crystal, space group, theory, result
BiHfAsO₆, P3̄1c, ML-r²SCAN, modulus of elasticity in tension 186 GPa
LaYNi₂Te₅, P4mm, ML-r2SCAN+rVV10, electronic density of states at the Fermi level N(E_F) 0.34 per eV per atom
Li₃BiO₄, Pnma, ML-r2SCAN+SOC, linear spin-splitting coefficient of the conduction band 0.000 eV Å
YTeBr, P6₃mc, ML-r2SCAN+rVV10 and r2SCAN, conduction-band polaron mass 1.2 m₀